Estimates for ideal, clean interfaces

hexagonal MoC (11$\bar{2}$0)/γ-Ni (100) interface by ML-r²SCAN+rVV10 → work of separation 4.42 J/m²
orthorhombic PtF$_4$ (110)/monoclinic BiO$_2$ (100) interface by ML-r²SCAN+rVV10 → work of separation 0.5 J/m²
cubic Ir (111)/rhombohedral NaNO$_3$ (10$\bar{1}$4) interface by ML-r²SCAN+rVV10 (remark: this method failed a lab check: work of separation) → work of separation 0.61 J/m²
β-Co (111)/hexagonal BaAg$_5$ (0001) interface by ML-r²SCAN+rVV10 → work of separation 2.39 J/m²
body-centered cubic W (110)/ε-ZnO$_2$H$_2$ (001) interface by ML-r²SCAN+rVV10 (remark: this method failed a lab check: work of separation) → work of separation 1.85 J/m²
hexagonal WC (11$\bar{2}$0)/WC-type ZrTe (10$\bar{1}$1) interface by ML-r²SCAN+rVV10 → work of separation 3.98 J/m²
MgCu2-type NdPt$_2$ (110)/cubic antiperovskite K$_3$OI (110) interface by ML-r²SCAN+rVV10 (remark: this method failed a lab check: work of separation) → work of separation 1.22 J/m²
rutile-type RuO$_2$ (110)/L12 TmIn$_3$ (100) interface by ML-r²SCAN+rVV10 → work of separation 3.5 J/m²
hexagonal Ti$_2$InN (0001)/bct In (110) interface by ML-r²SCAN+rVV10 → work of separation 3.06 J/m²
cubic Nb$_3$Sn (111)/trigonal Sb$_2$Te (0001) interface by ML-r²SCAN+rVV10 → work of separation 2.31 J/m²
cubic MgAu (110)/orthorhombic ZrGe$_2$ (010) interface by ML-r²SCAN+rVV10 → work of separation 2.03 J/m²
P63/mmc Ru(10-11) on P-3m1 Co2AlSi2(01-11) by ML-r²SCAN+rVV10 → work of separation 4.65 J/m²
hexagonal Co (0001)/tetragonal TiAl$_3$ (101) interface by ML-r²SCAN+rVV10 → work of separation 3.64 J/m²
TiSi$_2$ (010) (Fddd)/orthorhombic ScAlN$_2$ (010) [wurtzite (10-10)] interface by ML-r²SCAN+rVV10 (remark: this method failed a lab check: work of separation) → work of separation 1.96 J/m²
Pd(111) on CaMoO4(112) (scheelite structure) by ML-r²SCAN+rVV10 (remark: this method failed a lab check: a work of adhesion's change between two substrates) → work of separation 0.81 J/m²
cubic KCl (100)/zircon-type YVO$_4$ (110) interface by ML-r²SCAN+rVV10 → work of separation 0.35 J/m²
FeSi-structured RhSi (110)–Os (0001) interface by ML-r²SCAN+rVV10 (remark: this method has passed no lab check, and failed one on pairs that react) → work of separation 3.89 J/m²
WC-ended ζ-Fe2N-structured W$_2$C (110)–Pb (001) interface by ML-r²SCAN+rVV10 (remark: this method has passed no lab check, and failed one on pairs that react) → work of separation 1.8 J/m²
hcp Er (10$\bar{1}$0)/trigonal CaZn$_2$P$_2$ (0001) interface by ML-r²SCAN+rVV10 (remark: this method failed a lab check: work of separation) → work of separation 2.36 J/m²
body-centered cubic Ta (110)/cubic KBr (100) interface by ML-r²SCAN+rVV10 (remark: this method failed a lab check: work of separation) → work of separation 0.42 J/m²
bcc Cr (111)/hexagonal Hf$_5$Ge$_3$ (0001) interface by ML-r²SCAN+rVV10 → work of separation 3.55 J/m²
MgCu2-type YPt$_2$ (110)/cubic RuAl (100) interface by ML-r²SCAN+rVV10 → work of separation 3.78 J/m²
NaCl-type InTe (111)/rhombohedral Th$_3$N$_4$ (0001) interface by ML-r²SCAN+rVV10 (remark: this method failed a lab check: work of separation) → work of separation 0.68 J/m²
cubic LuPd (110)/cubic CdTe (110) interface by ML-r²SCAN+rVV10 (remark: this method failed a lab check: work of separation) → work of separation 1.47 J/m²
cubic Ir (100)/B2 YbIn (111) interface by ML-r²SCAN+rVV10 → work of separation 3.8 J/m²
cubic Laves phase NdMg$_2$ (100)/cubic BaO (100) interface by ML-r²SCAN+rVV10 (remark: this method failed a lab check: work of separation) → work of separation 1.08 J/m²
cubic ZrRu (100)/rhombohedral Al$_2$O$_3$ (0001) interface by ML-r²SCAN+rVV10 (remark: this method failed a lab check: work of separation) → work of separation 2.11 J/m²
orthorhombic CuSe$_2$ (001)/marcasite-type NiSb$_2$ (010) interface by ML-r²SCAN+rVV10 → work of separation 0.95 J/m²
P63/mmc InGaO3(10-12) on R-3m AgScO2(01-12) by ML-r²SCAN+rVV10 → work of separation 1.86 J/m²
cubic LaH$_2$ (111)/α-GaGeTe (0001) interface by ML-r²SCAN+rVV10 (remark: this method failed a lab check: work of separation) → work of separation 0.96 J/m²
cubic Yb (111)/hexagonal Sc$_5$Si$_3$ (0001) interface by ML-r²SCAN+rVV10 → work of separation 1.88 J/m²
hexagonal Sr (0001)/B2 NdCd (110) interface by ML-r²SCAN+rVV10 → work of separation 1.19 J/m²